1. Sc3AlC3 (scandium aluminum carbide) (Pnma): ML-HSE06 predicted Eg 0.15 eV
2. FrRb2Na3H6 (francium rubidium sodium hydride) (P21/m): ML-HSE06 predicted Eg 3.70 eV
3. Ti2LiO2N (P63/mmc): ML-HSE06 predicted Eg 0.11 eV
4. AuScGeS3 (Cmcm): ML-HSE06 predicted Eg 1.04 eV